formula, space group, case, method, remark, result
Re(0001)/Pd-terminated delafossite-type PdCoO2(0001) interface, -, -, ML-r2SCAN+rVV10, this method failed a lab check, interface separation energy 5.47 J m-2
1L-Bi2Se3 contacted by ZrTe2, -, -, ML-r2SCAN+rVV10 with HSE06 band edges, this method failed a lab check, Schottky barrier height for electrons -0.36 eV
GeS2, Fdd2, F on S's site, ML-DD-RSH-CAM, further charges may be stable, trap level Et − Ev (+/0) 2.34 eV
BiPd14Cr, #123, -, ML-r²SCAN, -, estimated electronic band gap 0.00 eV
"In0.6875Ga0.3125Sb/InSb interface, pseudomorphic on CdTe(110)", -, -, ML-HSE06 + SOC, this method failed a lab check, CBO (InSb relative to In0.6875Ga0.3125Sb) 0.15 eV
CaMg(CO3)2, R-3, at 300 K, ML-r²SCAN, -, κL (isotopically pure) 6.9 W m⁻¹ K⁻¹
Ta2Ac3S6(110) surface, #139, -, ML-RPBE, -, RPBE-calculated hydrogen adsorption energy ΔE_H* -0.61 eV
"In0.1875Ga0.8125Sb/Al0.6875Ga0.3125As0.25Sb0.75 interface, pseudomorphic on InP(001)", -, -, ML-HSE06 + SOC, this method failed a lab check, VBO (In0.1875Ga0.8125Sb relative to Al0.6875Ga0.3125As0.25Sb0.75) 0.59 eV
Ni3PtSi4, Pm, -, "ML-r2SCAN, from the Fermi surface", -, average plasma frequency ωp 4.82 eV
tetragonal TaO2(110)/hexagonal BN(0001) interface, -, -, ML-r2SCAN+rVV10, this method failed a lab check, work of separation per unit area 0.33 J m-2
orthorhombic CuSe2(010) contact on B1 MgO(100), -, -, ML-r2SCAN+rVV10 with HSE06 band edges, this method failed a lab check, Schottky barrier height for electrons 5.16 eV
Sn2ZnBeAs4, #2, at 300 K, ML-r2SCAN+rVV10, -, κL (isotopically pure) 17.1 W m⁻¹ K⁻¹